Machine-learning estimates, not calculations

β-Ga2O3, one Zr atom in place of a host Ga atom directly beside interstitial Fe; surrogate HSE06; binding energy of the pair in charge state +1: 0.11 eV
cassiterite (SnO2), nearest-neighbour configuration of one Sr atom in place of a host Sn atom and the Ca_Sn substitutional defect; ML-predicted HSE06; binding energy in the neutral charge state: 1.92 eV
alpha-Ge, nearest-neighbour configuration of a single O atom replacing Ge and the S-on-Ge substitution; ML-predicted HSE06; binding energy for O_Ge(+1) + S_Ge(+1) → O_Ge–S_Ge(+2): 2.27 eV
hexagonal La2O3 (P-3m1), nearest-neighbor pair of an extra, interstitial Cu atom and Re at a La site; ML-estimated HSE06; binding energy (positive if they attract) (Re_La(+2) + Cu_i(+1) → Re_La–Cu_i(+3)): 0.49 eV
silicon, Mn-on-Si substitution with P substituting for Si as its nearest neighbour; surrogate HSE06; binding energy (attraction positive) for Mn_Si(0) + P_Si(+1) → Mn_Si–P_Si(+1): 0.46 eV
α-quartz SiO2 (P3221), substitutional P on the Si site in the first coordination shell of I on the O sublattice; surrogate HSE06; charge-neutral pair binding energy: 3.54 eV
wurtzite AlN (P63mc), B on Al's site next to interstitial Fe; ML-predicted HSE06; binding energy (positive if they attract) (B_Al(0) + Fe_i(0) → B_Al–Fe_i(0)): 0.8 eV
beta-Si3N4, V_Si-Li_i pair; ML-predicted HSE06; binding energy at E_F = the conduction band's bottom: 3.04 eV